trigonal ZnCr2WO8 (P3) by ML-r²SCAN+U and HSE06 → largest longitudinal d 9.0 pC/N
monoclinic TiTc2Ge5O16 (C2) by ML-r²SCAN → largest longitudinal g 9 mV m/N
LiGaIr4W2 (Fm-3m) by ML-r²SCAN → spin polarisation of current 38 %
LaPO4(010)/K(110) interface by ML-r²SCAN+rVV10 → spacing 1.90 Å
orthorhombic SiB3 (silicon triboride) (Imma), interstitial Co atom by ML-r²SCAN, against HSE06's band edges → defect's deepest level, from the nearer band edge 0.83 eV
tetragonal CaIn4 (I4/m) by ML-r²SCAN → least unscreened plasma energy over polarisations 5.47 eV
PtNi6Cu5 (Pmmm) by ML-r²SCAN → states at Fermi level 0.87 per eV per atom
Sc2Pd5AlSi2 (P4/mbm) by ML-r²SCAN → permittivity at 633 nm (ε2) 14.3